Estimates from a network trained on simulations for known or invented materials

formula & symmetry & theory & m$_e$* [m_e] \\
\hline
orthorhombic BaSn$_2$O$_5$ (barium tin oxide) & Pbam, No. 55 & ML-HSE06 with spin-orbit coupling where it matters, over all directions & 0.31 \\
AlBa$_2$S$_5$Sb & Cmc2$_1$ & ML-DFT (r2SCAN) & 0.70 \\